Machine-learning estimates, not calculations

Crystal & System & Functional & Result \\
\hline
monoclinic HfO2 & 1NN complex of one Ag atom in place of a host Hf atom with a single Cu interstitial & ML-estimated HSE06 & neutral complex dissociation energy 6.79 eV \\
monoclinic ZrO2 & vacancy of O next to interstitial Mn & estimated HSE06 & fixed-charge binding energy (q = +5) -0.63 eV \\